Task: estimate the ML-r2SCAN+rVV10 result for P6222 NbSi2(0001) on Fm-3m NiSi2(111) (remark: this method failed a lab check).
Answer: work of separation 2.71 J/m²

Q: What does ML-r2SCAN meta-GGA give for Mo0.66Co0.16Mg0.13P0.05 glass (remark: a learned potential made the glass; the modulus is about 15% above a fully relaxed glass's)?
A: The Young's modulus is 143 GPa.

Task: estimate the ML-r2SCAN+U and HSE06 result for monoclinic Pb2MgTeO6 (C2/m).
Answer: electronic permittivity 4.79

Q: What does ML-r2SCAN meta-GGA give for non-crystalline aluminum calcium silicon oxide (Ca/(Al+Ca+Si) = 0.08, Si/(Al+Ca+Si) = 0.08) (remark: a learned potential made the glass)?
A: The static dielectric constant is 8.4.

Q: What does ML-r2SCAN meta-GGA give for largely disordered NiTa on top of ZrO2, with 4.5 interfacial O atoms per nm² (remark: a learned potential made the glass; this method failed a lab check)?
A: The effective work function is 4.01 eV.

Q: What does ML-r2SCAN+rVV10 give for amorphous Y39Sc25Zr19Al17 oxide (remark: a learned potential made the glass)?
A: The Young's modulus is 128 GPa.

Q: What does ML-r2SCAN meta-GGA give for the (010) surface plane of monoclinic PbVO2(SeO4)·H2O (P21/c)?
A: The surface energy is 0.36 J/m2.

Task: estimate the ML-r2SCAN+rVV10 result for Ir2Sn3S3 (R-3).
Answer: shear modulus 68 GPa

Q: What does ML-r2SCAN+rVV10 give for Ga(010) bonded to rock salt-structured MgO(110) (remark: this method failed a lab check)?
A: The work of separation is 1.54 J/m².

Task: estimate the ML-r2SCAN meta-GGA result for the (001) surface plane of tetragonal Ti2RhAl5 intermetallic (I4/mmm).
Answer: surface energy 1.88 J/m2

Q: What does an ML model of a dielectric-dependent hybrid + spin-orbit coupling give for the BaTiO3–K0.5Na0.5NbO3 heterointerface, strained to SrTiO3 (001) (remark: this method failed a lab check)?
A: The electron barrier from the first layer into the second is -0.44 eV.

Task: estimate the ML-r2SCAN meta-GGA result for hexagonal HfCoMgPt intermetallic (P63/mmc).
Answer: formation energy -0.61 eV/atom

Q: What does ML-HSE06 + spin-orbit coupling give for the Si0.78125Ge0.21875–Si0.6875Ge0.3125 heterointerface, strained to GaAs (001) (remark: this method failed a lab check)?
A: The hole barrier from the first layer into the second is -0.05 eV.

Q: What does ML-r2SCAN meta-GGA give for triclinic Na3BaHP2O8 (P-1)?
A: The shear modulus is 28.0 GPa.

Task: estimate the ML-DFT (PBEsol) result for Ti63Sn (Fmm2).
Answer: estimated band gap 0.00 eV

Q: What does ML-HSE06 hybrid DFT give for cubic Na3NbO4 (sodium niobium oxide) (I-43m)?
A: The estimated band gap is 5.75 eV.

Task: estimate the ML-r2SCAN with hybrid band edges result for the interface between Si2Ta2O9 and 1L MoSe2 (remark: a learned potential made the glass; this method failed a lab check).
Answer: electron barrier 0.94 eV

Q: What does ML-r2SCAN+rVV10 give for the (311) surface plane of orthorhombic Sr7TeO5 (F222)?
A: The work function is 2.63 eV.

Task: estimate the ML-r2SCAN meta-GGA result for hexagonal Sr4Ga2GeO10 (P63/mmc).
Answer: estimated band gap 2.43 eV

Q: What does ML-HSE06 hybrid DFT give for oxygen on the nitrogen site in hexagonal Ba3(BO3)N (P63/mmc) (remark: further charges may be stable)?
A: The transition level above valence band (+1/0) is 2.62 eV.

Task: estimate the ML-r2SCAN meta-GGA result for orthorhombic ZrTi2As2PbO13 (Cmce) (for T = 300 K).
Answer: isotopically pure lattice thermal conductivity 3.7 W/(m K)

Task: estimate the ML-r2SCAN meta-GGA result for the (110) surface plane of monoclinic CaTe2F8 (C2/m) (from the bulk band edges).
Answer: ionization potential 7.09 eV

Q: What does ML-r2SCAN meta-GGA give for hexagonal Cs5Np6 intermetallic (P63/mmc)?
A: The shear modulus is 7.1 GPa.

Q: What does ML-HSE06 hybrid DFT give for the (311) surface of RaGd2Mg3Nb3O13 (C2221) (from the bulk band edges)?
A: The ionization potential is 3.48 eV.

Task: estimate the ML-r2SCAN meta-GGA result for cubic TmGaGeBiP (F-43m) (remark: 4f levels left out).
Answer: estimated band gap 0.00 eV

Q: What does ML-r2SCAN+rVV10 give for trigonal SiO2(01-11)/MgB2(10-11) (remark: this method failed a lab check)?
A: The work of separation is 2.25 J/m².

Task: estimate the ML-r2SCAN meta-GGA result for the (010) surface of HgAl3Sb3Se (Pmn21).
Answer: ionization potential 5.04 eV

Task: estimate the ML-r2SCAN meta-GGA result for trigonal Zr2Sb2MoW3C5 (P-3m1).
Answer: formation energy -0.31 eV/atom

Task: estimate the ML-r2SCAN meta-GGA result for Hf2Ti16AlAgRu8 (Pn-3).
Answer: shear modulus 59 GPa

Task: estimate the ML-r2SCAN meta-GGA result for a dilute Y impurity in cubic Pd (Fm-3m).
Answer: heat of solution from its element -3.40 eV

Q: What does ML-r2SCAN+rVV10 with HSE06 band edges give for Y(0001) bonded to monazite-structured LaPO4(010)?
A: The electron barrier is 2.19 eV.

Task: estimate the ML-r2SCAN+rVV10 result for the (100) surface of BaY2S4 (Pnma).
Answer: ionization potential 4.64 eV